Machine-learning estimates, not calculations

monoclinic HfO2 [P21/c], B in place of one Hf atom next to a Si_Hf substitution by ML-HSE06 => binding energy (attraction positive) for B_Hf(+1) + Si_Hf(+1) → B_Hf–Si_Hf(+2) 1.1 eV